## TbPtSb2 [P4/nmm]
ML-DFT (r2SCAN) results
bulk resistivity at room temperature: 51 micro-ohm cm

## CrPt$_{12}$Sn$_3$ [Amm2, #38]
ML-DFT (r2SCAN) results
rigidity modulus: 59 GPa

## rock-salt NaI(100) on a cubic MgSe(100) substrate, fit 2
ML-r2SCAN+rVV10 with HSE06 band edges results
barrier height for holes going from the film to the substrate: -0.9 eV

## Co$_2$NiZnN [P4/mmm, #123], neutral N vacancy defect (VN), N-rich conditions
ML-DFT (r2SCAN) results
E$_{form}$: 0.8 eV

## glassy Zr$_{67}$H$_{33}$ (2.102 g/cm3)
ML-r2SCAN+rVV10 results
remark: a learned potential made the glass
E: 86 GPa

## amorphous SiO2/HfO2 with an oxide layer of 75% Cs and 25% Be
ML-DFT (r2SCAN) results
remark: a learned potential made the glass; this method failed a lab check; the HfO2 is largely crystalline
change in threshold voltage: -1.91 V

## CuGaS2 [Pna21], Cu and Ga on each other's sites, charge: 0
ML-DFT (r2SCAN) results
formation energy of a close antisite pair: 1.1 eV

## KTa$_x$Nb$_{1-x}$O$_3$ (x = 0.75)/SrSnO$_3$ interface (substrate: SrTiO$_3$(001))
an ML model of a dielectric-dependent hybrid with spin–orbit coupling results
remark: this method failed a lab check
barrier height for electrons going from the first layer to the second layer: 0.7 eV